Calculated results with some random noise added

[approximate r2SCAN] θ-Al2O3, Mn interstitial [+2], unpaired electrons: 5: activation energy for migration (along [0 1 0]) = 1.12 eV
[approximate HSE06] bixbyite Y2O3, Pd_i with charge 0: migration barrier (in all three dimensions) = 0.87 eV
[approximate r2SCAN] CoSi2, Pd_Co + V_Co complex, fluorite-type: migration barrier (in all three dimensions) = 2.86 eV
[approximate HSE06] GaN, vacancy-assisted Ca on Ga sites (with V_Ga), q = -4, wurtzite (remark: The guest and the vacancy have formal charges of one sign, so they may repel, and be kept together only by the definition): migration energy (within the (0 0 1) plane) = 2.31 eV
[approximate r2SCAN] Ge, interstitially diffusing Ti, q = +2, diamond-cubic, unpaired electrons: 2: diffusion barrier (in all three dimensions) = 1.1 eV
[approximate r2SCAN] Ni (nickel), vacancy-mediated vanadium diffusion on the Ni sublattice: migration barrier in all three dimensions = 1.26 eV
[approximate r2SCAN] SnO2 in P42/mnm, interstitial Ru [+2], rutile (remark: At the highest saddle the closed shell isn't the lowest electronic state; If the spin changes on the way, to 2 unpaired electrons, the barrier in r2SCAN could be as low as 1.88 eV): rate-limiting migration barrier (in all three dimensions) = 3.13 eV
[approximate r2SCAN] ZrO2, Pd_i^+2, monoclinic: rate-limiting migration barrier (within the (1 0 0) plane) = 3.45 eV